ML estimates for known or invented materials (not calculations)

When the rhombohedral BiOF(0001) surface (R-3m) is calculated with ML-r²SCAN+rVV10, the surface energy is 0.31 J/m2.

When monoclinic Ti16Zr7GeO48 (P2_1/m) is calculated with ML-r²SCAN+U, the electron effective mass is 3.9 m_e.

We ran ML-r²SCAN+rVV10 on the RuO2(110)–single-layer GaSe interface and found that its unrelaxed work of separation is 0.35 J/m².

We ran ML-RPBE on the tetragonal Cd9O2S7(001) surface (P-4m2) and found that its adsorption energy of N by RPBE is 2.37 eV.

When triclinic Sr6MnInB6N18 (P-1) (at 300 K) is calculated with ML-r²SCAN+U, the isotopically pure lattice thermal conductivity is 2.65 W/(m K).

When Cu and Na on each other's sites in NaCuTe (I41md) (charge: 0) is calculated with ML-r²SCAN+rVV10, the energy to exchange two nearby atoms is 1.27 eV.

When monoclinic HfSbO4 (P2/c) is calculated with ML-r²SCAN+U (remark: without LO-TO splitting), the highest zone-center phonon is 751 cm-1.

When the (001) surface of SiZr2C3 (Immm) is calculated with ML-r²SCAN, the work function is 4.19 eV.

We ran ML-r²SCAN on rhombohedral Dy6Sr7SF30 (R-3) and found that its bulk modulus is 96 GPa.

When the (0001) surface of In2SnSe (P-3m1) is calculated with ML-r²SCAN+rVV10, the work function is 5.07 eV.

We ran ML-r²SCAN+rVV10 on the (0001) surface of RbBiTe2 (R-3m) and found that its surface energy is 0.41 J/m2.

We ran ML-r²SCAN with HSE06 band edges on RhSb on AlGaN2(0001) (remark: this method failed a lab check) and found that its electron barrier is 1.45 eV.

When the rhombohedral Cu8PdCa3(11-20) surface (R3m) is calculated with ML-GGA-PBEsol, the work function is 3.54 eV.

When monoclinic CuCo2Si2 (P2_1/c) is calculated with ML-r²SCAN, the estimated band gap is 0.00 eV.

When orthorhombic Ba3TeSe2 (Immm) is calculated with ML-r²SCAN+rVV10, the hole mass is 0.70 m_e.

We ran ML-r²SCAN on triclinic Zn2V7AlBa10O31 (P-1) and found that its static dielectric constant is 14.8.